SrCr$_{2}$Pt intermetallic (Cmcm, no. 63) was studied in ML-PBEsol + SOC, where its resistivity at 300 K equals 59 μΩ cm.
The (010) face of copper chromium zirconium sulfide (CuCrZrS$_{4}$) (Cm, no. 8) was studied in ML-DFT (r2SCAN), where its adsorption energy of H by r2SCAN equals 0.08 eV.
filled skutterudite Co$_{4}$SnSb$_{12}$ was studied in ML-r2SCAN+rVV10, where its energy of formation equals -0.03 eV per atom.
the TaN(10-10) [P-62m]/hexagonal InN(10-10) interface was studied in ML-r2SCAN+rVV10 with HSE06 band edges (remark: this method failed a lab check), where its electron barrier equals -0.82 eV.
Within ML-r2SCAN+rVV10, Te$_{0.32}$Ta$_{0.25}$La$_{0.25}$Hf$_{0.18}$O$_{2}$ glass (remark: a learned potential made the glass) is found to have a density of 6.80 g/cm³.
The (111) face of scandium disilicate (C2/m, no. 12) (from the bulk band edges) was studied in ML-DFT (r2SCAN), where its ionization potential equals 7.28 eV.
AlSiHfO$_{x}$N$_{y}$ glass (Al:Si:Hf = 71:19:10, O:N = 50:50) was studied in ML-r2SCAN+rVV10 (remark: a learned potential made the glass), where its density equals 3.97 g/cm³.
sodium niobium telluride (NaNb$_{2}$Te$_{4}$) (P3m1, no. 156) was studied in ML-r2SCAN+rVV10, where its energy of formation equals -0.65 eV per atom.
Within ML-RPBE, the (001) face of YRhAsO (P4/nmm, no. 129) is found to have an adsorption energy of H by RPBE of -0.62 eV.
The (110) face of manganese iron sulfide (MnFe$_{3}$S$_{4}$) (P-43m, no. 215) was studied in ML-DFT (r2SCAN), where its ionization potential equals 5.16 eV.
Within ML-DFT (r2SCAN), the a-SiO$_{2}$/a-HfO$_{2}$ interface with Lu–La oxide interlayer (cation ratio 75:25) (remark: a learned potential made the glass; this method failed a lab check; the HfO2 is largely crystalline) is found to have a threshold shift of -0.348 V.
Within ML-DFT (r2SCAN), Ti$_{2}$NbVW$_{2}$Zn (Pmmm, no. 47) is found to have a shear modulus of 57 GPa.
Al and Ni on each other's sites in Ti3NiAl2Ba (Fd-3m) (charge: 0) was studied in ML-DFT (r2SCAN), where its energy to exchange two nearby atoms equals 1.04 eV.
Within ML-HSE06 + SOC, the junction between AlSb and Zn$_{0.1875}$Cd$_{0.3125}$Mg$_{0.5}$Se, pseudomorphic on Zn$_{0.625}$Cd$_{0.375}$Se(001) (remark: this method failed a lab check) is found to have a hole barrier from the first layer into the second of 1.91 eV.
Within ML-r2SCAN+rVV10, hexagonal MoS$_{2}$(0001) on a trirutile MgSb$_{2}$O$_{6}$(100) substrate (remark: this method failed a lab check) is found to have a work of separation of 0.27 J/m².
potassium strontium cerium selenide (K$_{2}$SrCeSe$_{4}$) (P2/m, no. 10) was studied in ML-r2SCAN+rVV10, where its mean electron mass equals 31 electron masses.
The Ir–Ge exchange defect in Ir$_{4}$GeO$_{8}$ (C2/m, no. 12) (charge: 0) was studied in ML-DFT (r2SCAN), where its energy to exchange two nearby atoms equals 0.16 eV.
Al vacancy diffusion in MgAl$_{2}$SiAs$_{4}$ (Cmcm, no. 63) (ion charge: 2, path: the easiest) was studied in ML-r2SCAN on a learned potential's paths, where its migration barrier equals 1.11 eV.
amorphous Ge$_{0.6}$Sc$_{0.4}$O$_{1.8}$/4H-SiC was studied in ML-r2SCAN with hybrid band edges (remark: a learned potential made the glass; this method failed a lab check), where its electron barrier equals 0.35 eV.
O hopping between interstitial positions in cadmium beryllium oxide (Cd$_{3}$Be$_{2}$O$_{5}$) (P4$_{2}$/mnm, no. 136) (ion charge: -2, path: the easiest) was studied in ML-r2SCAN on a learned potential's paths, where its migration barrier equals 0.93 eV.
non-crystalline B$_{19}$Cu$_{14}$Fe$_{19}$W$_{48}$ was studied in ML-DFT (r2SCAN) (remark: a learned potential made the glass), where its density equals 14.38 g/cm³.
Within ML-r2SCAN+rVV10, C$_{9}$H$_{12}$Cl$_{2}$N$_{4}$ (P-1, no. 2) is found to have a mean electron mass of 6.0 electron masses.
Within ML-r2SCAN+rVV10 with HSE06 band edges, the Re(0001)/Zr-terminated SrZrO$_{3}$(010) interface is found to have an electron barrier of 1.91 eV.
sodium hexafluorophosphate (Fm-3m, no. 225) was studied in ML-hybrid DFT (HSE06), where its electronic permittivity equals 1.86.